Estimated by a model fitted to DFT

According to surrogate r²SCAN+rVV10, Ag3AsSe3 (11-20)/RbLaO2 (10-14) has a work of separation W_sep of 0.72 J m-2. At the surrogate r²SCAN+rVV10 level, Au (100)/PdGe (011) shows a work of separation W_sep of 2.25 J m-2.